Estimates, from a fitted model

# ML-estimated formation enthalpy [eV/atom]; ML-estimated volume per atom [Å³]; ML-estimated thermal conductivity [W/(cm K)]
S2.9554B1.2666C: -0.15, 19.9, 0.062
Eu8Hf2Se13: -2.06, 27, 0.010
ErAgCl4: -1.94, 26, 0.0062
CrH2FeO5: -1.50, 10.8, 0.032
SI4: 0.08, 40, 0.008
LiSm6Mn3N12: -1.20, 13.2, 0.041
KAg3O2: -0.54, 19.2, 0.010
OsSe4: -0.24, 23, 0.032